According to ML-DFT-r2SCAN, CaYAuGe [F-43m] has a reflectance (650 nm) of 48.2 %.

At the ML-DFT-r2SCAN level, Sr8Mg8Ga10AgPb [Pmm2] shows a reflectance (650 nm) of 57.7 %.

At the ML-DFT-r2SCAN level, La₅AgSi₃ [P6̄2m, hexagonal] shows a reflectance (650 nm) of 51.2 %.

At the ML-DFT-r2SCAN level, Yb₂Hf₃MgSn₂Pd [P4/mmm, tetragonal] shows a reflectance (650 nm) of 51.0 %.

According to ML-r2SCAN+rVV10, Ca₈Pu₄O₃ [I4/mmm, tetragonal] has a reflectance (650 nm) of 49.8 %.

According to ML-DFT-r2SCAN, Sc₃Cu₃Zn₂ [P6₃/mcm, hexagonal] has a reflectance (650 nm) of 58.6 %.

At the ML-DFT-r2SCAN level, Pd2Au3Ag4 [C2/m] shows a reflectance (650 nm) of 63.7 %.

At the ML-DFT-r2SCAN level, Pt2W5Mo5 [C2/m] shows a reflectance (650 nm) of 62.5 %.

At the ML-DFT-r2SCAN level, ordered Sr₀.₂₅Ca₀.₇₅Au [P4/mmm, tetragonal] shows a reflectance (650 nm) of 60.2 %.

According to ML-DFT-r2SCAN, Ca3Ni4Ge2 [C2/m] has a reflectance (650 nm) of 54.3 %.

At the ML-DFT-r2SCAN level, InAg2Zn6 [P213] shows a reflectance (650 nm) of 77.0 %.

At the ML-DFT-r2SCAN level, Y₂PdAu₃Rh₄ [P4̄m2, tetragonal] shows a reflectance (650 nm) of 59.8 %.

At the ML-DFT-r2SCAN level, In₂Ge₅ [R3̄m, rhombohedral] shows a reflectance (650 nm) of 54.8 %.

At the ML-DFT-r2SCAN level, La₆Pt₄Bi [P3m1, trigonal] shows a reflectance (650 nm) of 50.2 %.

According to ML-DFT-r2SCAN, CaCoAgSn [C2/m] has a reflectance (650 nm) of 54.5 %.

According to ML-DFT-r2SCAN, ScTa₃Zn₃Si₂B₄ [Pmmm, orthorhombic] has a reflectance (650 nm) of 50.2 %.

At the ML-DFT-r2SCAN level, La₂Co₃PtIn₂ [P3m1, trigonal] shows a reflectance (650 nm) of 55.3 %.

According to ML-DFT-r2SCAN, HfPd₄In [Cmmm, orthorhombic] has a reflectance (650 nm) of 45.0 %.

According to ML-r2SCAN+rVV10, Y₆P₂TeO₃ [C2/m, monoclinic] has a reflectance (650 nm) of 34.0 %.

According to ML-DFT-r2SCAN, PdAuTi [Cmcm] has a reflectance (650 nm) of 50.0 %.

According to ML-r2SCAN+rVV10, CaPt₂Bi₂ [P2₁/m, monoclinic] has a reflectance (650 nm) of 53.2 %.

At the ML-DFT-r2SCAN level, Sc2AsP [R-3m] shows a reflectance (650 nm) of 42.4 %.

At the ML-DFT-r2SCAN level, Nb₆ZrRu [Pm3̄, cubic] shows a reflectance (650 nm) of 66.7 %.

At the ML-DFT-r2SCAN level, Pt₂Ga₃Si₂ [C2/m, monoclinic] shows a reflectance (650 nm) of 56.7 %.

According to ML-DFT-r2SCAN, Mg₂Rh₅AlB₂ [P4/mbm, tetragonal] has a reflectance (650 nm) of 49.4 %.

At the ML-DFT-r2SCAN level, CaPdAgIn [F-43m] shows a reflectance (650 nm) of 84.9 %.

According to ML-DFT-r2SCAN, UNi₂Sn₂ [I4/mmm, tetragonal] has a reflectance (650 nm) of 49.7 %.

At the ML-r2SCAN+rVV10 level, EuCaSi2Bi4 [I4mm] shows a reflectance (650 nm) of 50.8 %.

According to ML-DFT-r2SCAN, BaPd₂In₅ [Immm, orthorhombic] has a reflectance (650 nm) of 69.7 %.

According to ML-DFT-r2SCAN, Ti₁₀Al₅Te₆N₉ [Cm, monoclinic] has a reflectance (650 nm) of 45.4 %.

According to ML-DFT-r2SCAN, BaAl₂Zn [R3m, rhombohedral] has a reflectance (650 nm) of 50.3 %.

At the ML-DFT-r2SCAN level, Sr₃Ga₄In₄ [C2/m, monoclinic] shows a reflectance (650 nm) of 58.2 %.